Values estimated by a neural network for materials that may not exist:

Mg6Zr8Nb2Cu4Sn3 (C2)
functional: ML-DFT-r2SCAN
interband ε2 (0.5 eV): 66